Surrogate-model predictions

compound	functional	work of separation [J/m²]
TiGa3(112) (I4/mmm) deposited on Re(0001) (P6_3/mmc)	ML-estimated r2SCAN+rVV10	4
C2/m BaBiO3(111) on F-43m CdSe(110)	ML-estimated r2SCAN+rVV10	0.8
Pt(111) (Fm-3m) deposited on ScAl3(100) (Pm-3m)	ML-estimated r2SCAN+rVV10	5.1
P63mc ZnO(10-10) on P63/mmc InGaO3(10-12)	ML-estimated r2SCAN+rVV10	1.2